ML estimates for materials that may not exist (not calculations)

Li4Mg3Ag6Te6Se22 (C2/c, #15) by ML-r2SCAN → Eg (r2SCAN, no SOC) 0.82 eV
LiAlW2O8 (C2/c, #15) by ML-r2SCAN → Eg (r2SCAN, no SOC) 3.82 eV
Ba2CdUS6 (C2/m, #12) by ML-r2SCAN → Eg (r2SCAN, no SOC) 1.05 eV
C10H7NO2 (P-1, #2) by ML-r2SCAN → Eg (r2SCAN, no SOC) 2.32 eV
SnSe2O5 (C2/c, #15) by ML-r2SCAN → Eg (r2SCAN, no SOC) 2.74 eV
Mg2NbN3 (Cmce) by ML-r2SCAN → Eg (r2SCAN, no SOC) 2.18 eV
Y3MoO6(BO3) (P63, #173) by ML-r2SCAN → Eg (r2SCAN, no SOC) 3.30 eV
Sn(IO3)2 (P21) by ML-r2SCAN → Eg (r2SCAN, no SOC) 2.88 eV
C9H12N4S2 (Fdd2, #43) by ML-r2SCAN → Eg (r2SCAN, no SOC) 3.36 eV
RbBiTe2Se8 (P21/c, #14) by ML-r2SCAN → Eg (r2SCAN, no SOC) 0.99 eV
K3Na3MgBr8 (R-3m, #166) by ML-r2SCAN → Eg (r2SCAN, no SOC) 4.92 eV
K2Pd(SO4)2 (P-1) by ML-r2SCAN → Eg (r2SCAN, no SOC) 2.13 eV
SrZn(WO4)2 (P-3, #147) by ML-r2SCAN → Eg (r2SCAN, no SOC) 4.84 eV
C24H26Br2N4O12 (P2/c, #13) by ML-r2SCAN → Eg (r2SCAN, no SOC) 2.75 eV
Sr6H7N3Te2 (Cc, #9) by ML-r2SCAN → Eg (r2SCAN, no SOC) 2.50 eV
YIn(AsO4)2 (I-4m2, #119) by ML-r2SCAN → Eg (r2SCAN, no SOC) 3.40 eV
VCl4F (P-1, #2) by ML-r2SCAN → Eg (r2SCAN, no SOC) 1.27 eV
Ba3Si2Bi4 (C2/c) by ML-r2SCAN → Eg (r2SCAN, no SOC) 0.32 eV
Cs5KBr6 (P-1, #2) by ML-r2SCAN → Eg (r2SCAN, no SOC) 4.98 eV
MgMnO3 (R-3) by ML-r2SCAN → Eg (r2SCAN, no SOC) 2.58 eV
C12H17NO7 (C2, #5) by ML-r2SCAN → Eg (r2SCAN, no SOC) 4.63 eV
K5OBr2I (Immm, #71) by ML-r2SCAN → Eg (r2SCAN, no SOC) 1.69 eV
BaPoF6 (Fdd2, #43) by ML-r2SCAN → Eg (r2SCAN, no SOC) 5.66 eV
MgGe8H10N4ClF (Cc) by ML-r2SCAN → Eg (r2SCAN, no SOC) 2.64 eV